a-Al2O3-Y2O3-HfO2 (31.4 mol% Y2O3 and 30.5 mol% HfO2, balance Al2O3) | ML-r²SCAN (remark: a learned potential made the glass) | static dielectric constant 14
ordered Cd3As1.5P0.5 (#137) | ML-r2SCAN+rVV10 | K_0 56 GPa